HgBeS₂ (Pnma) was studied in ML-r²SCAN+rVV10 shifted to the HSE06 gap, where its α_dir(589 nm) equals 0.0 per μm.

Nb3RhI3Br2Cl2 (P3m1) was studied in ML-r²SCAN+rVV10 shifted to the HSE06 gap, where its α_dir(589 nm) equals 10.1 per μm.

NaHfCl₅ (C2/c) was studied in ML-r²SCAN shifted to the HSE06 gap, where its α_dir(589 nm) equals 0.0 per μm.

Within ML-r²SCAN shifted to the HSE06 gap, PbLaO(PO₄) (Fmm2) is found to have an α_dir(589 nm) of 0.0 per μm.

Sr₂TlGa₅B₄O₁₆ (C2/m) was studied in ML-r²SCAN+rVV10 shifted to the HSE06 gap, where its α_dir(589 nm) equals 0.0 per μm.

Cs3Mo4O4(VO4)3 (P1) was studied in ML-r²SCAN+U shifted to the HSE06 gap, where its α_dir(589 nm) equals 4.7 per μm.

NaNiF₄ (P2₁/c) was studied in ML-r²SCAN+U shifted to the HSE06 gap, where its α_dir(589 nm) equals 0.0 per μm.

Within ML-r²SCAN+rVV10 shifted to the HSE06 gap, Sn₂TeS (Pmc2₁) is found to have an α_dir(589 nm) of 41.2 per μm.

Within ML-r²SCAN+rVV10 shifted to the HSE06 gap, AlH₅C₆OCl₂ (P1̄) is found to have an α_dir(589 nm) of 0.0 per μm.

Within ML-r²SCAN shifted to the HSE06 gap, K3Tl(SO3)2 (P-3) is found to have an α_dir(589 nm) of 0.0 per μm.

Within ML-r²SCAN shifted to the HSE06 gap + SOC, Cs₃K₄Rb₉Zn₈Pb₈ (Pna2₁) is found to have an α_dir(589 nm) of 53.9 per μm.

Ra₂SrF₆ (Immm) was studied in ML-r²SCAN shifted to the HSE06 gap, where its α_dir(589 nm) equals 0.0 per μm.

Within ML-r²SCAN+rVV10 shifted to the HSE06 gap, Cs₂KInSb₂ (Ibam) is found to have an α_dir(589 nm) of 10.6 per μm.

Within ML-r²SCAN shifted to the HSE06 gap, BaCu₁₂Au₂Se₉ (P6₃) is found to have an α_dir(589 nm) of 14.3 per μm.

Ag₃VSe₂S₂ (Cmm2) was studied in ML-r²SCAN+rVV10 shifted to the HSE06 gap, where its α_dir(589 nm) equals 2.3 per μm.

Within ML-r²SCAN+rVV10 shifted to the HSE06 gap, C₁₂H₁₀BrSbO (P1̄) is found to have an α_dir(589 nm) of 0.0 per μm.